Values estimated by a neural network for materials that may not exist (not simulated directly):

crystal, symmetry, theory, ordinary-ray index of refraction at a wavelength of 589 nm
ordered Mg0.2Zn0.8Se, No. 156, ML-r²SCAN+rVV10 shifted to the HSE06 gap, 2.51
ScSO4, No. 109, ML-r²SCAN+U shifted to the HSE06 gap, 1.82
Mg2V3O8, No. 166, ML-r²SCAN+U shifted to the HSE06 gap, 2.48
Na4USe5, I4/m, ML-r²SCAN+rVV10 shifted to the HSE06 gap, 3.09
Sc3CrHf3N8, R-3m, ML-r²SCAN shifted to the HSE06 gap, 3.25
Ba2SrFe2O6, I4/mmm, ML-r²SCAN+U shifted to the HSE06 gap, 2.16
Sr2MnSi2O7, P-421m, ML-r²SCAN+U shifted to the HSE06 gap, 1.67
CsRbIrH3, No. 194, ML-r²SCAN shifted to the HSE06 gap, 2.03
SiReO3, No. 160, ML-r²SCAN shifted to the HSE06 gap + SOC, 2.63
Rb10O3Cl4, No. 139, ML-r²SCAN+rVV10 shifted to the HSE06 gap, 1.67
Na6CrCl8, No. 139, ML-r²SCAN+U shifted to the HSE06 gap, 1.59
Na2AlInFe2F12, P-3, ML-r²SCAN+U shifted to the HSE06 gap, 1.47
RaCu3O4, No. 84, ML-r²SCAN shifted to the HSE06 gap, 2.62
YB(AsO4)2, No. 119, ML-r²SCAN shifted to the HSE06 gap, 1.78
RbCd2Hg2Cl9, No. 115, ML-r²SCAN+rVV10 shifted to the HSE06 gap, 1.89
ZnMnH6, P-62c, ML-r²SCAN+U shifted to the HSE06 gap, 2.17
AcCaIO6, No. 149, ML-r²SCAN shifted to the HSE06 gap, 1.84
Mg3Zr2S7, No. 139, ML-r²SCAN+rVV10 shifted to the HSE06 gap, 3.11
SrEuH2Cl2, P4mm, ML-r²SCAN shifted to the HSE06 gap, 1.93
K2CaCdSb2, No. 115, ML-r²SCAN+rVV10 shifted to the HSE06 gap, 3.52
Ag3Sc3ZrSe8, R-3m, ML-r²SCAN shifted to the HSE06 gap, 3.58
AcMgIO6, No. 149, ML-r²SCAN shifted to the HSE06 gap, 1.83
FrLiMnPo2, I-4m2, ML-r²SCAN+rVV10 shifted to the HSE06 gap, 2.82
Sr5Ta4O15, No. 165, ML-r²SCAN shifted to the HSE06 gap, 2.09